Estimated by a model fitted to DFT

[ML-r2SCAN+rVV10] monoclinic BiSe2(100)/rhombohedral GeTe(11-20): ideal work of separation = 0.86 J/m²
[ML-r2SCAN+rVV10] R-3c LaAlO3(10-14) on Pmc21 AlGaN2(100) [wurtzite (11-20)]: ideal work of separation = 2.23 J/m²